Estimates, from a fitted model

For each compound: ML-estimated Young's modulus E [GPa]; ML-estimated Debye temperature Θ_D [K]; ML-estimated heat of formation [eV per atom]; ML-estimated thermal conductivity [W/(m K)]
TaGe₀.₀₅Al₀.₉₅Ni₂ = 161 280 -0.44 11.7
Fe3.78Ge0.22N0.95 = 158 350 -0.07 7.6
EuAl₁.₉₄Se₀.₀₆Si₂ = 97 360 -0.47 10.9
Ti₀.₇₅V₀.₂₅ = 85 280 -0.01 14.2
Ca₉S₃Se₈Te = 63 270 -1.9 1.08
Ni2Cl2O = 57 280 -1.1 5.1
CaCu2.82Zn0.18Ti4O12 = 266 630 -2.6 3.09
Br₁₂C₂NZr₇ = 45.0 200 -1.6 1.16